Bi7Nb3O18 (#1), Sn at the Bi position (SnBi), in the growth that favours it most by ML-r2SCAN with HSE06 band edges (remark: further charges may be stable) → ΔH_f (E_F = E_VBM + E_g/2) 1.18 eV
Mg2SeTe (#12), C in an interstitial position (C_i), in the growth that favours it most by ML-r2SCAN with HSE06 band edges (remark: further charges may be stable) → ΔH_f (E_F = E_VBM + E_g/2) 4.06 eV
MgHgO2 (R-3m), Ag on Mg's site by an ML model of the study of a defect (r2SCAN+rVV10, against HSE06's band edges, with one trapped carrier's self-interaction removed) (remark: further charges may be stable) → energy of formation of the defect with the Fermi energy at the gap centre, in the growth limit that favours it 1.98 eV
Ga3AlSb4 (P-43m), interstitial Ca by an ML model of the study of a defect (r2SCAN+rVV10, against HSE06's band edges) (remark: further charges may be stable) → energy of formation of the defect with the Fermi energy at the gap centre, in the growth limit that favours it 2.27 eV
cesium azide (#140), native Cs interstitial (Cs_i), in the growth that favours it most by ML-r2SCAN with HSE06 band edges (remark: further charges may be stable) → ΔH_f (E_F = E_VBM + E_g/2) 0.96 eV
germanium phosphide (#12), Mg in an interstitial position (Mg_i) by an ML model of the study of a defect (r2SCAN+rVV10, against HSE06's band edges) (remark: further charges may be stable) → energy of formation of the defect with the Fermi energy at the gap centre, in the growth limit that favours it 2.12 eV
SrTiSiO5 (C2/c), Al on Ti's site, in the growth that favours it most by ML-r2SCAN with HSE06 band edges (remark: further charges may be stable) → ΔH_f (E_F = E_VBM + E_g/2) 0.44 eV
SrLaMgTaO6 (#7), Sb at the O position (SbO), in the growth that favours it most by ML-r2SCAN with HSE06 band edges (remark: further charges may be stable) → ΔH_f (E_F = E_VBM + E_g/2) 4.14 eV
InZrSbO6 (#182), vacant In site (VIn), in the growth that favours it most by ML-r2SCAN with HSE06 band edges (remark: further charges may be stable) → ΔH_f (E_F = E_VBM + E_g/2) 5.29 eV
Mg2(BO3)F (#62), N at the O position (NO), in the growth that favours it most by ML-r2SCAN with HSE06 band edges (remark: further charges may be stable) → ΔH_f (E_F = E_VBM + E_g/2) 2.29 eV
ZrS2 (P-3m1), interstitial N, in the growth that favours it most by ML-r2SCAN+rVV10 with HSE06 band edges (remark: further charges may be stable) → ΔH_f (E_F = E_VBM + E_g/2) 2.26 eV
BaInAgSe3 (P4/m), Na on Ba's site, in the growth that favours it most by ML-r2SCAN+rVV10 with HSE06 band edges (remark: further charges may be stable) → ΔH_f (E_F = E_VBM + E_g/2) 0.18 eV
CaBiO3 (#14), Cl at the O position (ClO), in the growth that favours it most by ML-r2SCAN with HSE06 band edges (remark: further charges may be stable) → ΔH_f (E_F = E_VBM + E_g/2) 2.53 eV
Zn3AuGaS5 (#1), vacant S site (VS), in the growth that favours it most by ML-r2SCAN+rVV10 with HSE06 band edges (remark: further charges may be stable) → ΔH_f (E_F = E_VBM + E_g/2) 2.23 eV
orthorhombic inverse perovskite Ca3SiO (#62), Hf at the Ca position (HfCa) by an ML model of the study of a defect (r2SCAN, against HSE06's band edges, with one trapped carrier's self-interaction removed) (remark: further charges may be stable) → energy of formation of the defect with the Fermi energy at the gap centre, in the growth limit that favours it 1.71 eV
gallium arsenide (#216), Pt at the As position (PtAs), in the growth that favours it most by ML-r2SCAN with HSE06 band edges (remark: further charges may be stable) → ΔH_f (E_F = E_VBM + E_g/2) 2.11 eV